These calculated values have been blurred a little, so none is exact.

This section concerns the GaAs/Ge(001) heterojunction with Pb replacing an interfacial Ge atom (sheet concentration of 1.55×10¹⁴ atoms/cm²), whose energy of segregation from the germanium interior to the interface in approximate r2SCAN is -0.26 eV.
In the case of substitutional Bi on Ge or Si sites at the Si/Si0.75Ge0.25(001) heterointerface (sheet concentration of 0.83×10¹⁴ atoms/cm²) (remark: the alloy is an ordered stand-in), the energy of segregation from the silicon interior to the interface from approximate r2SCAN is 0.0 eV.
With approximate HSE06, the energy of segregation from the silicon interior to the interface for Cl (interstitial) at the boundary between the Si0.75Ge0.25 layer and the underlying Si(110) (sheet concentration of 1.19×10¹⁴ atoms/cm²) (remark: the alloy is an ordered stand-in) is about -0.13 eV.
For the energy of segregation from the silicon interior to the interface for Sb in place of Ge or Si at the interface of Ge on Si(110) (1.59×10¹⁴ per cm²), the approximate r2SCAN value is about 0.07 eV.
The approximate HSE06 dopant energy at the interface relative to that in bulk Si0.75Ge0.25 for substitutional Pb on Ge or Si sites at the Si/Si0.75Ge0.25(001) heterointerface (sheet concentration of 1.66×10¹⁴ atoms/cm²) (remark: the alloy is an ordered stand-in) is -0.01 eV.
The energy of segregation from the silicon interior to the interface obtained with approximate r2SCAN for Si0.75Ge0.25 on (001) Si with Te substitution for either Ge or Si at the interface (sheet concentration of 0.84×10¹⁴ atoms/cm²) (remark: the alloy is an ordered stand-in) is -0.01 eV.
In this work, the dopant energy at the interface relative to that in bulk GaN for sulfur occupying the nitrogen site at the boundary between the AlN layer and the underlying GaN(0001) (sheet concentration of 2.85×10¹⁴ atoms/cm²) at the approximate r2SCAN level is about 0.0 eV.
Method: approximate r2SCAN; property: dopant energy at the interface relative to that in bulk GaAs; structure: Be_Al or Be_Ga at the AlAs/GaAs(001) interface (sheet concentration of 1.56×10¹⁴ atoms/cm²); value: 0.00 eV.
The approximate HSE06 functional places the energy of segregation from the silicon interior to the interface for Si0.75Ge0.25 on (001) Si with In substitution for either Ge or Si at the interface (sheet concentration of 1.69×10¹⁴ atoms/cm²) (remark: the alloy is an ordered stand-in) at about -0.2 eV.
Our approximate r2SCAN estimate of the dopant energy at the interface relative to that in bulk Al0.5Ga0.5As for B_Al or B_Ga at the Al0.5Ga0.5As/GaAs(001) interface (sheet concentration of 0.78×10¹⁴ atoms/cm²) is about -0.03 eV.
We consider phosphorus occupying the arsenic site at the boundary between the Al0.25Ga0.75As layer and the underlying GaAs(001) (sheet concentration of 0.78×10¹⁴ atoms/cm²), for which the approximate r2SCAN dopant energy at the interface relative to that in bulk Al0.25Ga0.75As is 0.08 eV.
In approximate r2SCAN, the dopant energy at the interface relative to that in bulk GaN associated with In in place of Al or Ga at the interface of AlN on GaN(0001) (2.85×10¹⁴ per cm²) is about -0.1 eV.
For bismuth occupying the arsenic site at the boundary between the AlAs layer and the underlying GaAs(001) (sheet concentration of 1.56×10¹⁴ atoms/cm²), the approximate HSE06 dopant energy at the interface relative to that in bulk GaAs is about 0.0 eV.
The approximate r2SCAN number for the dopant energy at the interface relative to that in bulk In0.25Ga0.75N of Sn in place of Ga or In at the interface of In0.25Ga0.75N on GaN(0001) (2.85×10¹⁴ per cm²) is 0.01 eV.
Within approximate r2SCAN, the dopant energy at the interface relative to that in bulk AlAs for Si in place of Al or Ga at the interface of AlAs on GaAs(001) (0.78×10¹⁴ per cm²) comes to -0.06 eV.
For the dopant energy at the interface relative to that in bulk In0.5Ga0.5As for B in place of Al, Ga or In at the interface of In0.5Al0.5As on In0.5Ga0.5As(001) (1.44×10¹⁴ per cm²), the approximate r2SCAN value is 0.00 eV.
The approximate r2SCAN value of the dopant energy at the interface relative to that in bulk AlAs for carbon occupying the arsenic site at the boundary between the AlAs layer and the underlying GaAs(001) (sheet concentration of 0.78×10¹⁴ atoms/cm²) is about -0.19 eV.
